{"formula": "RaPaNbO6", "sg": "P-31c", "xc": "ML-DFT (r2SCAN)", "effective mass of electrons in the (001) plane [mₑ]": 6.8}
{"formula": "Na3Bi3NpSe8", "sg": "R-3m, no. 166", "xc": "ML-r²SCAN+rVV10", "effective mass of electrons in the (001) plane [mₑ]": 5.7}